| crystal | space group | system | method | remark | result |
|---|---|---|---|---|---|
| Ca2CeO4 (calcium cerium oxide) | No. 62 | vacant Ca site (Va_Ca), at the defect's most favorable μ limit | ML-r²SCAN with HSE06 band edges | further charges may be stable | formation energy with Fermi level in mid gap 1.66 eV |
| Sr2Ge2Se5 | No. 14 | As-for-Se substitution (As_Se), at the defect's most favorable μ limit | ML-r²SCAN+rVV10 with HSE06 band edges | further charges may be stable | formation energy with Fermi level in mid gap 0.92 eV |
| Cs2KScSb2 (cesium potassium scandium antimonide) | No. 72 | P-for-Sb substitution (P_Sb), at the defect's most favorable μ limit | ML-r²SCAN+rVV10 with HSE06 band edges | further charges may be stable | formation energy with Fermi level in mid gap 0.17 eV |
| LaNbO4 (lanthanum niobium oxide) | No. 13 | interstitial H atom (H_i) | an ML model of the study of a defect (r²SCAN, against HSE06's band edges, with one trapped carrier's self-interaction removed) | further charges may be stable | defect's formation energy in mid-gap, under the growth that favours it 0.50 eV |
| Nd2Cd6S9 (neodymium cadmium sulfide) | No. 157 | In-for-Cd substitution (In_Cd), at the defect's most favorable μ limit | ML-r²SCAN+rVV10 with HSE06 band edges | further charges may be stable | formation energy with Fermi level in mid gap -0.35 eV |
| HfO2 (hafnium oxide) | No. 14 | interstitial Co atom (Co_i) | an ML model of the study of a defect (r²SCAN, against HSE06's band edges) | further charges may be stable | defect's formation energy in mid-gap, under the growth that favours it 2.34 eV |
| pyrope garnet Mg3Al2Si3O12 | - | Ce-for-Mg substitution (Ce_Mg), at the defect's most favorable μ limit | ML-r²SCAN with HSE06 band edges | further charges may be stable | formation energy with Fermi level in mid gap 0.34 eV |
| YSc2N3 (yttrium scandium nitride) | No. 164 | O-for-Y substitution (O_Y), at the defect's most favorable μ limit | ML-r²SCAN with HSE06 band edges | further charges may be stable | formation energy with Fermi level in mid gap 5.84 eV |
| ordered Hg0.5Cd0.5S | No. 33 | O-for-S substitution (O_S), at the defect's most favorable μ limit | ML-r²SCAN+rVV10 with HSE06 band edges | further charges may be stable | formation energy with Fermi level in mid gap 0.87 eV |
| Y4C2SeO | I-4 | Dy on Y's site | an ML model of the study of a defect (r²SCAN, against HSE06's band edges) | further charges may be stable | defect's formation energy in mid-gap, under the growth that favours it 0.28 eV |
| BaPtF6 | R-3 | F vacancy, in the growth that favours it most | ML-r²SCAN with HSE06 band edges | further charges may be stable | formation energy with Fermi level in mid gap 1.30 eV |
| SiS2 | Ibam | interstitial P | an ML model of the study of a defect (r²SCAN+rVV10, against HSE06's band edges) | further charges may be stable | defect's formation energy in mid-gap, under the growth that favours it 2.62 eV |
| InGeSe3 | P-31m | interstitial Ge, in the growth that favours it most | ML-r²SCAN with HSE06 band edges | further charges may be stable | formation energy with Fermi level in mid gap 0.78 eV |
| BiAsO4 | No. 141 | vacant Bi site (Va_Bi), at the defect's most favorable μ limit | ML-r²SCAN with HSE06 band edges | further charges may be stable | formation energy with Fermi level in mid gap 2.13 eV |
| YZnPO | No. 166 | Li-for-Zn substitution (Li_Zn), at the defect's most favorable μ limit | ML-r²SCAN with HSE06 band edges | further charges may be stable | formation energy with Fermi level in mid gap -0.50 eV |
| GaS (gallium sulfide) | No. 187 | Cl-for-S substitution (Cl_S), at the defect's most favorable μ limit | ML-r²SCAN+rVV10 with HSE06 band edges | further charges may be stable | formation energy with Fermi level in mid gap 1.11 eV |
| CuVO3 (copper vanadium oxide) | No. 148 | Cl-for-O substitution (Cl_O), at the defect's most favorable μ limit | ML-r²SCAN with HSE06 band edges | further charges may be stable | formation energy with Fermi level in mid gap 1.94 eV |
| α-Mg2GeO4 | - | Mg self-interstitial (Mg_i), at the defect's most favorable μ limit | ML-r²SCAN with HSE06 band edges | further charges may be stable | formation energy with Fermi level in mid gap 1.48 eV |
| CaAcAlTiO6 | No. 216 | interstitial H atom (H_i) | an ML model of the study of a defect (r²SCAN, against HSE06's band edges) | further charges may be stable | defect's formation energy in mid-gap, under the growth that favours it 1.25 eV |
| Na2HfCd4Se5S2 | No. 12 | S antisite on the Se site (S_Se), at the defect's most favorable μ limit | ML-r²SCAN with HSE06 band edges | further charges may be stable | formation energy with Fermi level in mid gap 0.01 eV |
| Ag2MgSnS4 (silver magnesium tin sulfide) | No. 82 | Mg antisite on the Sn site (Mg_Sn), at the defect's most favorable μ limit | ML-r²SCAN with HSE06 band edges | further charges may be stable | formation energy with Fermi level in mid gap 1.81 eV |
| KNaLiInP2 | No. 72 | Eu-for-Li substitution (Eu_Li), at the defect's most favorable μ limit | ML-r²SCAN with HSE06 band edges | further charges may be stable | formation energy with Fermi level in mid gap 1.19 eV |
| ZnCuInSiTe4 | No. 82 | vacant Cu site (Va_Cu), at the defect's most favorable μ limit | ML-r²SCAN+rVV10 with HSE06 band edges | further charges may be stable | formation energy with Fermi level in mid gap -0.20 eV |
| W3TeSe5 | Cmc21 | interstitial H | an ML model of the study of a defect (r²SCAN+rVV10, against HSE06's band edges) | further charges may be stable | defect's formation energy in mid-gap, under the growth that favours it 1.48 eV |